# ML estimates for real and hypothetical materials

Calculations on amorphous Sn0.38In0.32Al0.22B0.08O1.69 with ML-r2SCAN+rVV10 (remark: a learned potential made the glass) yield a mass density of 5.84 g/cm^3.